Surrogate-model predictions

Crystal & System & Functional & Remark & Result \\
\hline
monoclinic hafnium dioxide & complex of interstitial Co and interstitial F & ML-estimated DFT-HSE06 & shallow levels aren't counted & ε(1-/0) − E$_{v}$ 4.32 eV \\
α-quartz silicon dioxide & complex of Mg replacing Si and a vacant Si site & ML-DFT-HSE06 & shallow levels aren't counted & ε(2-/1-) − E$_{v}$ 3.7 eV \\
4H-carborundum & complex of B replacing C and Ge replacing C & surrogate DFT-HSE06 & shallow levels aren't counted & ε(0/1+) − E$_{v}$ 0.78 eV \\